Estimates for ideal, clean interfaces

Q: What does surrogate r²SCAN+rVV10 give for cubic Mg₂Sn (111) on top of trigonal Ge₂Sb₂Te₅ (0001)?
A: The work of separation is 0.5 J/m².

Task: estimate the surrogate r²SCAN+rVV10 result for a film of Ni (111) on TiO₂ (001) (brookite type) (remark: this method failed a lab check: a work of adhesion's change between two substrates).
Answer: work of separation 1.4 J/m²

Task: estimate the surrogate r²SCAN+rVV10 result for a film of Nb (110) on δ-MoN-structured MoN (101̄1) (remark: this method has passed no lab check, and failed one on pairs that react).
Answer: work of separation 4.35 J/m²

Task: estimate the surrogate r²SCAN+rVV10 result for cubic PdCu₃ (111) on top of hexagonal Tc (101̄0).
Answer: work of separation 4.07 J/m²